# Values estimated by a neural network (not first-principles results)

Compound, Symmetry, Functional, 450 nm reflectance [%]
Ca2Ni4RhSb3, P-4m2, ML-DFT (r2SCAN), 41.1
Sc5TiNi6, Immm, ML-DFT (r2SCAN), 40.0
Y2Ga3Si4, P21/c, ML-DFT (r2SCAN), 59.5
PuSb2C, R-3m, ML-DFT (r2SCAN), 49.5
VCrMnSi, F-43m, ML-DFT (r2SCAN), 58.6
Zn4Au2In5, P2/m, ML-DFT (r2SCAN), 82.2
NiCu3Al4, Im-3m, ML-DFT (r2SCAN), 68.6
LiSmGe, P-62m, ML-DFT (r2SCAN), 48.4